KNiAsO4 (space group R-3), O vacancy
functional: ML-DD-RSH-CAM
remark: further charges may be stable
transition level above valence band (+1/0): 3.17 eV

Hf$_{2}$MnNi$_{9}$(113) surface (space group P4/mmm, no. 123)
functional: ML-DFT (r2SCAN)
work function: 4.60 eV

Ca$_{5}$FeO$_{6}$ (space group C2/m, no. 12)
functional: ML-r2SCAN+U and HSE06
static permittivity: 18.5

Ca$_{3}$MoO$_{6}$(131) surface (space group C2/m, no. 12)
functional: ML-DFT (r2SCAN)
ionization potential: 5.44 eV

anti-ThCr2Si2-type Gd$_{2}$BiO$_{2}$(001)/h-YInO$_{3}$(10-10)
functional: ML-r2SCAN+rVV10 with HSE06 band edges
remark: this method failed a lab check; 4f levels left out
electron barrier: -0.03 eV

C (space group R-3m, no. 166), Rh in dilute solid solution
functional: ML-r2SCAN+rVV10
heat of solution from its element: 5.24 eV

junction between LaScO$_{3}$ and NaSbO$_{3}$ (substrate: NdScO$_{3}$(001))
functional: an ML model of a dielectric-dependent hybrid + SOC
remark: this method failed a lab check
electron barrier from the first layer into the second: -3.87 eV

fcc Zr, Cr in dilute solid solution
functional: ML-DFT (r2SCAN)
heat of solution from its element: 0.67 eV